Machine-learning estimates, not calculations

Formula & Case & Functional & Complex binding energy, C_i(+4) + Ni_i(+1) → C_i–Ni_i(+5) [eV] \\
\hline
m-HfO2 & Ni interstitial immediately neighbouring the C_i defect & surrogate HSE06 & -0.86 \\